Calculated results with some random noise added

Compound  Symmetry  Case  Theory  Remark  Result
MgO  Fm-3m  Ti on Mg's site next to a vacancy of O  approximate HSE06 hybrid DFT  -  binding energy E$_b$ (Ti$_{\mathrm{Mg}}^{0}$ + V$_{\mathrm{O}}^{0}$ -> (Ti$_{\mathrm{Mg}}$-V$_{\mathrm{O}}$)$^{0}$, energy cost of separating the pair) 0.41 eV
InGaZnO$_4$ (indium gallium zinc oxide)  #10  H$_{\mathrm{i}}$–V$_{\mathrm{Zn}}$ pair, an ordered alloy  approximate HSE06 hybrid DFT  -  binding energy E$_b$ (Fermi energy at the conduction band edge, energy cost of separating the pair) 2.31 eV
h-boron nitride  #194  Be$_{\mathrm{B}}$–Be$_{\mathrm{B}}$ pair  approximate HSE06 hybrid DFT  -  trap level E$_t$ − E$_v$ (+1/0) 0.31 eV
YF$_3$ (yttrium(III) fluoride)  #62  silicon interstitial migration, orthorhombic, neutral  approximate r2SCAN meta-GGA  -  migration energy barrier along the [0 1 0] direction 0.12 eV
beta-gallium sesquioxide  -  Zn$_{\mathrm{Ga}}$–S$_{\mathrm{O}}$ pair  approximate HSE06 hybrid DFT  -  binding energy E$_b$ (Fermi energy at mid-gap, energy cost of separating the pair) -0.01 eV
wurtzite aluminium nitride  -  Zr$_{\mathrm{Al}}$–Ca$_{\mathrm{Al}}$ pair  approximate HSE06 hybrid DFT  -  binding energy E$_b$ (Fermi energy at the conduction band edge, energy cost of separating the pair) -0.62 eV
bixbyite scandium sesquioxide  -  V$_{\mathrm{O}}$–F$_{\mathrm{O}}$ pair  approximate HSE06 hybrid DFT  -  trap level E$_t$ − E$_v$ (-1/-3) 5.7 eV
GaAs (gallium monoarsenide)  #216  manganese interstitial migration, zinc-blende, +2 charge state, unpaired electrons: 5  approximate HSE06 hybrid DFT  -  migration barrier for 3D percolation 0.76 eV
ferroelectric orthorhombic hafnium(IV) oxide  -  V$_{\mathrm{O}}$–V$_{\mathrm{Hf}}$ pair  approximate HSE06 hybrid DFT  v_Hf–v_O(-4) may not be converged; v_Hf–v_O(-6) may not be converged  trap level E$_t$ − E$_v$ (-4/-6) 5.48 eV
4H-carborundum  -  Mg$_{\mathrm{Si}}$–Be$_{\mathrm{Si}}$ pair  approximate HSE06 hybrid DFT  -  trap level E$_t$ − E$_v$ (0/-1) 0.34 eV
CaF$_2$ (calcium difluoride)  #225  H$_{\mathrm{i}}$–H$_{\mathrm{i}}$ pair  approximate HSE06 hybrid DFT  -  binding energy E$_b$ (H$_{\mathrm{i}}^{+1}$ + H$_{\mathrm{i}}^{+1}$ -> (H$_{\mathrm{i}}$-H$_{\mathrm{i}}$)$^{+2}$, energy cost of separating the pair) -0.37 eV
tetragonal strontium titanium trioxide  #140  V$_{\mathrm{O}}$–Al$_{\mathrm{Ti}}$ pair  approximate HSE06 hybrid DFT  sensitive to the host's soft mode; the perfect host can distort, which the reference lacks  binding energy E$_b$ (Al$_{\mathrm{Ti}}^{-1}$ + V$_{\mathrm{O}}^{+2}$ -> (Al$_{\mathrm{Ti}}$-V$_{\mathrm{O}}$)$^{+1}$, energy cost of separating the pair) -0.24 eV
Al$_2$O$_3$ (aluminum(III) oxide)  #167  carbon interstitial migration, corundum, -2 charge state  approximate HSE06 hybrid DFT  -  migration barrier for 3D percolation 2.49 eV
diamond-cubic Ge  Fd-3m  Bi on Ge's site next to a vacancy of Ge  approximate HSE06 hybrid DFT  -  binding energy E$_b$ (Fermi energy at the valence band edge, energy cost of separating the pair) 1.22 eV
C (carbon)  #227  Sn$_{\mathrm{C}}$–S$_{\mathrm{C}}$ pair  approximate HSE06 hybrid DFT  -  binding energy E$_b$ (S$_{\mathrm{C}}^{+1}$ + Sn$_{\mathrm{C}}^{0}$ -> (S$_{\mathrm{C}}$-Sn$_{\mathrm{C}}$)$^{+1}$, energy cost of separating the pair) -1.2 eV
wurtzite gallium mononitride  -  Sc$_{\mathrm{Ga}}$–As$_{\mathrm{N}}$ pair  approximate HSE06 hybrid DFT  -  trap depth E$_c$ − E$_t$ (+1/0) 3.38 eV
diamond cubic elemental silicon  #227  Mn$_{\mathrm{i}}$–B$_{\mathrm{Si}}$ pair  approximate HSE06 hybrid DFT  -  binding energy E$_b$ (Fermi energy at mid-gap, energy cost of separating the pair) 1.02 eV
cubic cadmium(II) telluride  -  V$_{\mathrm{Cd}}$–P$_{\mathrm{Te}}$ pair  approximate HSE06 hybrid DFT  P_Te–v_Cd can rearrange into a lower defect  binding energy E$_b$ (P$_{\mathrm{Te}}^{-1}$ + V$_{\mathrm{Cd}}^{-1}$ -> (P$_{\mathrm{Te}}$-V$_{\mathrm{Cd}}$)$^{-2}$, energy cost of separating the pair) 0.25 eV
zinc blende Si$_{0.5}$Ge$_{0.5}$  -  V$_{\mathrm{Si}}$–As$_{\mathrm{Si}}$ pair, an ordered alloy  approximate HSE06 hybrid DFT  As_Si–v_Si(+1) can rearrange into a lower defect; at or just beyond a band edge in HSE06  trap level E$_t$ − E$_v$ (+2/+1) -0.07 eV
cubic yttrium sesquioxide  -  N$_{\mathrm{O}}$–N$_{\mathrm{O}}$ pair  approximate HSE06 hybrid DFT  -  trap depth E$_c$ − E$_t$ (+1/-2) 2.55 eV
ZrO$_2$ (zirconium(IV) oxide)  #14  tantalum interstitial migration, monoclinic, +5 charge state  approximate HSE06 hybrid DFT  The lowest form's or the saddle's largest moves, in the smaller cell and then in HSE06, add up to over 0.8 Å, so HSE06's value is less sure  migration energy barrier along the [1 0 1] direction 2.49 eV
wurtzite zinc monoxide  -  Ga$_{\mathrm{Zn}}$–Ga$_{\mathrm{Zn}}$ pair  approximate HSE06 hybrid DFT  -  binding energy E$_b$ (Fermi energy at the conduction band edge, energy cost of separating the pair) -0.48 eV
zinc-blende InP  F-43m  Se on P's site next to Si on In's site  approximate HSE06 hybrid DFT  -  binding energy E$_b$ (Fermi energy at the conduction band edge, energy cost of separating the pair) -0.55 eV
HfSiO$_4$ (hafnium(IV) silicate)  #141  germanium interstitial migration, zircon-type, +4 charge state  approximate r2SCAN meta-GGA  r2SCAN's barrier changed by +0.46 eV from the smaller supercell to the larger, so it may not be converged in the cell's size  migration energy barrier along the [0 0 1] direction 1.19 eV
zircon (ZrSiO$_4$)  -  V$_{\mathrm{Zr}}$–F$_{\mathrm{O}}$ pair  approximate HSE06 hybrid DFT  -  binding energy E$_b$ (F$_{\mathrm{O}}^{+1}$ + V$_{\mathrm{Zr}}^{-2}$ -> (F$_{\mathrm{O}}$-V$_{\mathrm{Zr}}$)$^{-1}$, energy cost of separating the pair) 2.23 eV
Cu2O  Pn-3m  Ag migration by the interstitial mechanism, cuprite, charge 0, unpaired electrons: 1  approximate r2SCAN meta-GGA  The search reached its limit of time before it had tried every likely hop, so a lower path is likelier than usual; The lowest form's or the saddle's largest moves, in the smaller cell and then in HSE06, add up to over 0.8 Å, so HSE06's value is less sure  migration barrier for 3D percolation 0.58 eV
TiO$_2$ (titanium(IV) oxide)  #136  chromium interstitial migration, rutile, +3 charge state, unpaired electrons: 3  approximate r2SCAN meta-GGA  By the program's test, r2SCAN's top is a crossing of two electronic states, and not a smooth saddle  migration energy barrier along the [0 0 1] direction 1.75 eV
LaAlO$_3$ (lanthanum aluminium oxide)  #167  titanium interstitial migration, rhombohedral, +4 charge state  approximate HSE06 hybrid DFT  In r2SCAN a form with the displaced host atom further from the guest, or the host further rearranged, lies up to 0.3 eV below the lowest compact form  migration barrier for 3D percolation 2.62 eV
2H-moly disulfide  -  V$_{\mathrm{Mo}}$–Ta$_{\mathrm{Mo}}$ pair  approximate HSE06 hybrid DFT  Ta_Mo–v_Mo(-3) may not be converged  binding energy E$_b$ (Ta$_{\mathrm{Mo}}^{-1}$ + V$_{\mathrm{Mo}}^{-2}$ -> (Ta$_{\mathrm{Mo}}$-V$_{\mathrm{Mo}}$)$^{-3}$, energy cost of separating the pair) -0.82 eV
ordered Hf$_{0.5}$Zr$_{0.5}$O$_2$  #7  Sr$_{\mathrm{Hf}}$–La$_{\mathrm{Zr}}$ pair, an ordered alloy  approximate HSE06 hybrid DFT  -  binding energy E$_b$ (Fermi energy at the conduction band edge, energy cost of separating the pair) 0 eV
zinc blende ZnTe  -  V$_{\mathrm{Te}}$–Al$_{\mathrm{Zn}}$ pair  approximate HSE06 hybrid DFT  the host may rearrange around Al_Zn–v_Te(-1); Al_Zn–v_Te can rearrange into a lower defect; v_Te can rearrange into a lower defect  binding energy E$_b$ (Al$_{\mathrm{Zn}}^{+1}$ + V$_{\mathrm{Te}}^{0}$ + 2 e⁻ -> (Al$_{\mathrm{Zn}}$-V$_{\mathrm{Te}}$)$^{-1}$, energy cost of separating the pair) 1.94 eV
CoSi2  Fm-3m  Cu migration by the vacancy mechanism, fluorite-type, on Co's site, paired with a vacancy of Co  approximate r2SCAN meta-GGA  -  migration barrier for 3D percolation 2.36 eV